Estimated by a model fitted to DFT

We ran ML-predicted HSE on the Sc(Si)–V(Si) complex in beta-Si3N4 and found that its binding energy of the complex (isolated defects minus complex) for Sc(Si)^{-} + V(Si)^{3-} → (Sc(Si)–V(Si))^{4-} is -0.81 eV.

We ran ML-predicted HSE on the In(Hf)–Mn(i) complex in baddeleyite-type HfO2 (remark: shallow levels aren't counted) and found that its Ec − ε(2+/3+) is 3.95 eV.